| crystal | symmetry | case | method | remark | result |
|---|---|---|---|---|---|
| RbY(SeO3)2 | Pnma, #62 | - | ML-DFT-r2SCAN | - | hole effective mass 2.81 m_0 |
| Ca4MgO5 | C2/m, #12 | - | ML-r²SCAN+U | - | estimated energy band gap 4.50 eV |
| Gd2Mn2O7 | Pnma, #62 | - | ML-DFT-r2SCAN | - | average linear thermal expansivity at T = 300 K 7.5 ppm/K |
| FeAl contact on Si(110), with Pd segregation | - | - | ML-r²SCAN with HSE06 band edges | this method failed a lab check | Schottky barrier height for electrons 0.54 eV |
| Mg2CuGe2O7(201) | P-421m, #113 | from the bulk band edges | ML-DFT-HSE06 | - | valence band maximum below the vacuum level 7.76 eV |
| Ga6MoO12 | R-3, #148 | point defect Mo_i | ML-DFT-HSE06 | further charges may be stable | (0/+) defect level above the top of the valence band 3.48 eV |
| amorphous In70Ba30 oxide | - | - | ML-r²SCAN+rVV10 | a learned potential made the glass | elastic modulus (E) 70 GPa |
| amorphous S0.68Si0.32 | - | - | ML-r²SCAN+D3 | a learned potential made the glass | estimated bandgap without tail states 3.14 eV |
| amorphous In0.43Ga0.26Sn0.22Zn0.09O1.57 | - | - | ML-r²SCAN+rVV10 | a learned potential made the glass | energy of formation -1.81 eV atom⁻¹ |
| crystalline Al3Zr on a HfO2 substrate | - | - | ML-DFT-r2SCAN | a learned potential made the glass; this method failed a lab check | EWF 3.54 eV |
| Ta5Al2Co3 | Cm, #8 | - | ML-optB86b-vdW | - | estimated energy band gap 0.00 eV |
| amorphous Si54Y46 oxide | - | - | ML-r²SCAN+rVV10 | a learned potential made the glass | density (d) 3.79 g/cm³ |